Machine-learning estimates, not calculations

SiO2 (space group P3221), iron migration by the interstitial mechanism, α-quartz, charge 0 / estimated r2SCAN / long-range migration barrier 0.3 eV
beta-Si3N4, first-neighbour pair formed by the K_i defect and P at a site normally held by Si / surrogate HSE06 / binding energy (positive if they attract) (P_Si(-3) + K_i(-1) → P_Si–K_i(-4)) 1.18 eV